## cubic ScNiSb(110)/hexagonal LiPd(0001)
ML-r2SCAN+rVV10 results
remark: this method failed a lab check
work of separation (WoS): 2.76 J/m²

## Tm3O3N [P6_3/m, #176]
ML-HSE06 hybrid DFT results
remark: 4f levels left out
estimated band gap: 3.12 eV

## Tb3Ga8 [C2/m]
ML-r2SCAN meta-GGA results
plasma energy ħω_p (r2SCAN): 3.67 eV

## Fe2VRh [Fm-3m, #225], interchange of one Fe atom and one V atom, charge: 0
ML-r2SCAN meta-GGA results
swap energy ΔE_swap for two nearby atoms: -0.13 eV

## 1L PtS2 contacted by Ru(10-10)
ML-r2SCAN+rVV10 results
unrelaxed W_sep: 3.37 J/m²

## SiAlYZrON glass (21.6 at.% Si, 7.7 at.% Al, 7.3 at.% Y, 4.1 at.% Zr, 30.2 at.% O and 29.1 at.% N)
ML-r2SCAN with HSE06's shift results
remark: a learned potential made the glass; this method failed a lab check
estimated E_g (Tauc): 3.93 eV

## Ni3Sb contact on Ge(110)
ML-r2SCAN meta-GGA results
areal energy density of the interface: 0.40 J/m²

## GaAs0.75P0.25/InAs0.1875P0.8125 on Al0.5625Ga0.4375As(110)
ML-HSE06 with spin–orbit coupling results
remark: this method failed a lab check
conduction-band edge of InAs0.1875P0.8125 above that of GaAs0.75P0.25: -0.27 eV

## NbMo2Si2 [Cc, #9]
ML-r2SCAN meta-GGA results
compression modulus: 227 GPa

## Sr2La4Bi6Te3P9 [Cmmm, #65]
ML-r2SCAN+rVV10 results
ω_p: 2.86 eV

## Ag [Fm-3m], dilute Sb solute
ML-r2SCAN meta-GGA results
ΔH_sol (elemental solute reference): 0.23 eV

## monolayer MoS2 on Cd(0001)
ML-r2SCAN+rVV10 results
unrelaxed W_sep: 0.49 J/m²